Properties predicted by machine learning for real and hypothetical materials.

film of Ag(111) on S-terminated Ti<sub>2</sub>SC(0001) by ML-r²SCAN+rVV10 (remark: this method failed a lab check) => separation work 1.49 J/m2
Be<sub>2</sub>Cu<sub>10</sub>Sb<sub>4</sub>S<sub>13</sub> (P-3m1) by ML-r²SCAN => electron band mass 0.70 m_0
melt-quenched amorphous (Ga<sub>2</sub>O<sub>3</sub>)<sub>0.95</sub>(Y<sub>2</sub>O<sub>3</sub>)<sub>0.05</sub> by ML-r²SCAN with HSE06's shift (remark: a learned potential made the glass; this method failed a lab check) => estimated optical gap E<sub>opt</sub> from Tauc extrapolation 3.45 eV
Ca(001) on Ga-ended Ti2GaC(0001) (211 MAX structure) by ML-r²SCAN+rVV10 (remark: this method failed a lab check) => separation work 1.84 J/m2
melt-quenched amorphous (TeO<sub>2</sub>)<sub>0.85</sub>(TiO<sub>2</sub>)<sub>0.15</sub> by ML-r²SCAN (remark: a learned potential made the glass) => E<sub>form</sub> -1.61 eV per atom
Si(111) contacted by Sc<sub>2</sub>Pt, with segregated Al by ML-r²SCAN => γ<sub>int</sub> 0.02 J/m2
interface of In<sub>0.875</sub>Al<sub>0.125</sub>As<sub>0.875</sub>P<sub>0.125</sub> with InAlSb (In fraction 0.1875) (substrate: InP(110)) by ML-HSE06 + SOC (remark: this method failed a lab check) => barrier height for holes going from In<sub>0.875</sub>Al<sub>0.125</sub>As<sub>0.875</sub>P<sub>0.125</sub> to In<sub>0.1875</sub>Al<sub>0.8125</sub>Sb -0.65 eV
amorphous Ti78La17Ta5 oxide by ML-r²SCAN with HSE06's shift (remark: a learned potential made the glass; this method failed a lab check) => estimated optical gap E<sub>opt</sub> from Tauc extrapolation 4.15 eV